Estimates for ideal, clean interfaces

boron phosphide (110) deposited on TlAgTe(001) | surrogate r2SCAN+rVV10 | work of separation W_sep: 0.8 J m⁻²
P63mc MoN(11-20) on C2/m Pt3Si(11-1) | surrogate r2SCAN+rVV10 | work of separation W_sep: 3.7 J m⁻²
BaAg₅(101̄0) deposited on lead sulfide (100) | surrogate r2SCAN+rVV10 (remark: this method failed a lab check: work of separation) | work of separation W_sep: 1.2 J m⁻²
titanium aluminide (101) deposited on V₆Si₅(110) | surrogate r2SCAN+rVV10 | work of separation W_sep: 3.8 J m⁻²
silver gallium selenide (103) deposited on Ba₄Ta₂O₉(0001) | surrogate r2SCAN+rVV10 | work of separation W_sep: 0.7 J m⁻²
I4/m Nb21S8(100) on Pm-3n V3Ge(100) | surrogate r2SCAN+rVV10 | work of separation W_sep: 3.8 J m⁻²
zinc phosphide (001) deposited on tetragonal barium titanate (100) | surrogate r2SCAN+rVV10 | work of separation W_sep: 1 J m⁻²
Fm-3m Ca(111) on R-3m RbNdSe2(0001) | surrogate r2SCAN+rVV10 (remark: this method failed a lab check: work of separation) | work of separation W_sep: 0.2 J m⁻²